ML estimates for known or invented materials (not first-principles results)

ML-r2SCAN+rVV10 gives a neutral vacancy on the selenium sublattice (V(Se)) in CaGeSe2 (R-3m) a change in net magnetic moment per vacancy of 0.00 μ_B.
ML-r2SCAN meta-GGA gives a neutral vacancy on the magnesium sublattice (V(Mg)) in Mg2Ni6B (Fm-3m) a change in net magnetic moment per vacancy of 0.77 μ_B.
ML-r2SCAN+rVV10 gives a neutral vacancy on the lead sublattice (V(Pb)) in PbSn2S5 (Pnma) a change in net magnetic moment per vacancy of 0.00 μ_B.
ML-r2SCAN meta-GGA gives a neutral vacancy on the palladium sublattice (V(Pd)) in Pd3Te2 (I4132) a change in net magnetic moment per vacancy of 0.00 μ_B.
ML-r2SCAN meta-GGA gives a neutral vacancy on the lanthanum sublattice (V(La)) in La2Pd2S5 (P21/m) a change in net magnetic moment per vacancy of 0.80 μ_B.
ML-r2SCAN+rVV10 predicts that a neutral vacancy on the silver sublattice (V(Ag)) in AgPdZnSiTe4 (I-4) has a change in net magnetic moment per vacancy of 0.00 μ_B.
ML-r2SCAN meta-GGA gives a neutral vacancy on the cesium sublattice (V(Cs)) in Cs4Co9Te2 (P-3) a change in net magnetic moment per vacancy of 0.59 μ_B.
ML-HSE06 hybrid DFT gives a neutral vacancy on the oxygen sublattice (V(O)) in SrPtAs2O5 (P1) a change in net magnetic moment per vacancy of 0.00 μ_B.